crystal & functional & interfacial energy [J m-2] \\
\hline
silicon(110) covered by Sc$_{5}$Si$_{3}$, with N segregated at the interface & ML-r2SCAN & -0.21 \\
TiH2 on 4H-SiC(0001) & ML-r2SCAN & 0.96 \\